scandium telluride (ScTe3) in Cmcm / ML-r2SCAN / electron-phonon resistivity at 300 K: 24.2 μΩ·cm